Within ML-DFT-HSE06, oxygen-site boron in calcium dioxide (CaO$_2$) (C2/c) (remark: further charges may be stable) is found to have a transition level ε(+/0) measured from the VBM of 1.67 eV.